ML estimates for real and hypothetical materials.

ML-DFT (r2SCAN) gives Sb₂Te₂S (R3̄m, no. 166) an atomisation energy per atom of 2.72 eV/atom.

ML-r2SCAN+rVV10 predicts that RbBaNbSe₄ (C2/c, no. 15) has an atomisation energy per atom of 4.46 eV/atom.

ML-r2SCAN+rVV10 predicts that La₄GaSbN (Cmcm, no. 63) has an atomisation energy per atom of 5.01 eV/atom.

ML-DFT (r2SCAN) gives Zn₇Ga₄Al (P3̄m1, no. 164) an atomisation energy per atom of 2.04 eV/atom.

ML-DFT (r2SCAN) gives Sc₂CuSi₃ (P6₃/mmc, no. 194) an atomisation energy per atom of 4.92 eV/atom.

ML-r2SCAN+rVV10 gives TlSeS (C2/c, no. 15) an atomisation energy per atom of 2.95 eV/atom.

ML-r2SCAN+rVV10 predicts that Mn₂Nb₃S₆ (C222₁, no. 20) has an atomisation energy per atom of 5.40 eV/atom.

ML-DFT (r2SCAN) predicts that LiNdTe₅Se (Pmmn, no. 59) has an atomisation energy per atom of 3.29 eV/atom.

ML-DFT (r2SCAN) predicts that Ge15TiTe8Se8 (P1) has an atomisation energy per atom of 3.29 eV/atom.

ML-r2SCAN+rVV10 predicts that Sc₁₀AsPSe₅S₅ (C2/m, no. 12) has an atomisation energy per atom of 5.57 eV/atom.

ML-DFT (r2SCAN) gives HgIn2S4 (Imma) an atomisation energy per atom of 3.00 eV/atom.

ML-DFT (r2SCAN) gives Sc₄Si₃Se (Cmcm, no. 63) an atomisation energy per atom of 5.19 eV/atom.

ML-DFT (r2SCAN) predicts that Na₆Sr₁₇IrPd₄Au₂ (P4/mmm, no. 123) has an atomisation energy per atom of 2.56 eV/atom.

ML-DFT (r2SCAN) gives ZrTiCSe (P6₃mc, no. 186) an atomisation energy per atom of 6.42 eV/atom.

ML-DFT (r2SCAN) predicts that Zn₈Si₇GeO₂₄ (P2₁/c, no. 14) has an atomisation energy per atom of 5.30 eV/atom.

ML-DFT (r2SCAN) predicts that NiSZn (Cm, no. 8) has an atomisation energy per atom of 3.49 eV/atom.

ML-DFT (r2SCAN) gives Sc2IrPtCo4 (Amm2) an atomisation energy per atom of 5.39 eV/atom.

ML-r2SCAN+rVV10 gives Ba₅CaSn₄ (C2/m, no. 12) an atomisation energy per atom of 3.42 eV/atom.

ML-DFT (r2SCAN) gives LiCa₃AlSb₂Se₂ (P2/m, no. 10) an atomisation energy per atom of 3.85 eV/atom.

ML-DFT (r2SCAN) predicts that Ni₂Pd₅Sc (Pbam, no. 55) has an atomisation energy per atom of 4.61 eV/atom.

ML-DFT (r2SCAN) gives In₃Bi₅Ru₂Au₁₀ (P2₁/c, no. 14) an atomisation energy per atom of 3.31 eV/atom.

ML-r2SCAN+rVV10 predicts that K₉Si₄Ag₃Te₁₆ (P3̄m1, no. 164) has an atomisation energy per atom of 3.11 eV/atom.

ML-r2SCAN+rVV10 gives TlAg₂IrBr₈ (P2/m, no. 10) an atomisation energy per atom of 2.76 eV/atom.

ML-DFT (r2SCAN) gives Gd₃MnSi₅ (P6̄2m, no. 189) an atomisation energy per atom of 4.92 eV/atom.

ML-DFT (r2SCAN) gives Al₃Cu₂Ir₃PtAu₃ (P6₃/mmc, no. 194) an atomisation energy per atom of 5.10 eV/atom.

ML-r2SCAN+rVV10 predicts that KMo2NCl7F3 (P-1) has an atomisation energy per atom of 3.73 eV/atom.

ML-DFT (r2SCAN) gives RhBiSb (P21/c) an atomisation energy per atom of 3.82 eV/atom.

ML-DFT (r2SCAN) gives Sr₂Yb₃ScSi₃ (P6̄2m, no. 189) an atomisation energy per atom of 3.65 eV/atom.

ML-DFT (r2SCAN) predicts that Hf₃TiPt₄ (Im3̄m, no. 229) has an atomisation energy per atom of 6.75 eV/atom.

ML-r2SCAN+rVV10 predicts that Fr₂SI₆ (P4/mnc, no. 128) has an atomisation energy per atom of 2.30 eV/atom.

ML-DFT (r2SCAN) predicts that Sc₅VIn₂ (Pbam, no. 55) has an atomisation energy per atom of 4.00 eV/atom.

ML-DFT (r2SCAN) gives Zr₂O₂Te (P3̄m1, no. 164) an atomisation energy per atom of 6.33 eV/atom.